Surrogate-model predictions

| compound | space group | case | method | remark | result |
|---|---|---|---|---|---|
| monoclinic HfO2 | P21/c | Te_O-C_i pair | ML-estimated HSE06 | shallow levels aren't counted | position of the +2/0 level above the VBM 2.97 eV |
| 4H-SiC | - | F_C-Na_i complex | ML-HSE06 | shallow levels aren't counted | transition level below conduction band (+1/0) 0.82 eV |
| β-Ga2O3 | - | Li on Ga's site next to Si on O's site | ML-HSE06 | shallow levels aren't counted | ε(0/-2) above the valence band maximum 3.66 eV |
| wurtzite AlN | - | Be_i interstitial beside W replacing an Al atom | estimated HSE06 | - | energy lowering upon pairing, W_Al(+2) + Be_i(+2) → W_Al–Be_i(+4) -1.78 eV |
| zinc-blende GaP | F-43m | La_Ga-K_i complex | ML-HSE06 | - | E_B (neutral) 0.16 eV |
| wurtzite BeO | P63mc | one C atom in place of a host Be atom as a nearest neighbour of the Re-on-Be substitution | ML-HSE06 | - | binding energy (positive if they attract) (C_Be(-2) + Re_Be(-2) → C_Be–Re_Be(-4)) 2.16 eV |
| germanium | - | nearest-neighbour pair of In at a site normally held by Ge and an extra Cu atom between lattice sites | ML-estimated HSE06 | - | binding energy for E_F pinned at mid-gap 0.37 eV |
| BN | P63/mmc | Co in interstitial configuration in charge state +3, hexagonal | estimated r2SCAN | - | activation energy for migration 0.84 eV |
| α-Al2O3 | - | Be on the Al sublattice in the first coordination shell of In occupying one Al site | surrogate HSE06 | - | binding energy (positive if they attract) (Be_Al(-1) + In_Al(-2) → Be_Al–In_Al(-3)) -0.38 eV |
| α-quartz SiO2 | - | C substituting for O paired with a single Sr atom replacing Si at nearest-neighbour distance | ML-predicted HSE06 | shallow levels aren't counted | +2/+1 charge-state transition energy above the VBM 2.54 eV |
| rutile TiO2 | P42/mnm | complex of a B_Ti substitution and a K_Ti substitution | estimated HSE06 | - | binding energy associated with B_Ti(-1) + K_Ti(-3) → B_Ti–K_Ti(-4) 0.54 eV |
| SiGe, ordered as zinc blende (the real alloy is random) | - | complex of Pt replacing a Si atom and a Na atom at an interstitial site | ML-estimated HSE06 | - | fixed-charge binding energy (q = +1) 0.25 eV |